compound, space group, method, remark, predicted energy band gap [eV]
PtIrTe3, P63mc, ML-HSE06, -, 0.0
Ba6SnAu2Se3 (barium tin gold selenide), Pmmn, ML-HSE06, -, 0.1
CaLaAgSe3, Cmcm, ML-HSE06, -, 2.3
Ba4InGaO7 (barium indium gallium oxide), P21/c, ML-HSE06, -, 4.2
BaRbGeTe5, I4/mcm, ML-HSE06, -, 0.0
intermetallic HfWCo2Sn2, P-4m2, ML-DD-RSH-CAM with spin-orbit coupling, -, 0.8
Sc3In5O12 (scandium indium oxide), P-1, ML-HSE06, -, 3.7
CaBi2ZrS6, C2/m, ML-HSE06 with spin-orbit coupling, -, 1.9
Pd2Tb4RaBaO10, P4/mbm, ML-HSE06, 4f levels left out, 4.0
Si2Sn2Se3S3, I-4, ML-HSE06, -, 2.4
TlMnVCl6 (thallium manganese vanadium chloride), C2, ML-HSE06, -, 2.3
Sc3Al9In2O21 (scandium aluminum indium oxide), Pbcn, ML-HSE06, -, 5.6
FeCoNiCuO4, C2/c, ML-HSE06, -, 2.1
K2Cu2HfTe4 (potassium copper hafnium telluride), P42/mcm, ML-DD-r2SCANH with spin-orbit coupling, -, 2.3
SrRuBiH (strontium ruthenium bismuth hydride), P4/nmm, ML-HSE06, -, 0.0
Mg5Zr7Sb14Se3S16, P-1, ML-HSE06, -, 0.2
ZnAl2BeP2S2, Pca21, ML-G0W0 with spin-orbit coupling, -, 3.6
GaInCrCuTe4, I-4, ML-HSE06, -, 0.0
CH5N5O6PtS, P-1, ML-HSE06, -, 3.4
C4H14F2NO8Sm, P21, ML-HSE06, 4f levels left out, 7.3
K2Li6UVS9, Cm, ML-HSE06, -, 2.0
In2ThBr6, C2/c, ML-HSE06, -, 3.5
Y2MnCuSe4 (yttrium manganese copper selenide), P21/c, ML-HSE06, -, 1.8
MgWO4·H2O, P-1, ML-G0W0 with spin-orbit coupling, -, 8.1
K4NpO10Te2Cl, P2/c, ML-HSE06, -, 3.3
CsRuC3N3, I-43m, ML-HSE06+D3, -, 4.1
LuFe2CrO6, R3, ML-HSE06, -, 3.1
NaLiSiN2, P21/c, ML-HSE06, -, 4.6
MgZn2Se2O, Fdd2, ML-DD-r2SCANH with spin-orbit coupling, -, 3.2
ordered InAs0.9375P0.0625, P-3m1, ML-HSE06, -, 0.2
GaZnAsTe, Pmm2, an ML model of an optimally tuned hybrid with spin-orbit coupling, -, 1.2
Cu2B2TeS3, C2, ML-HSE06+D3, -, 2.2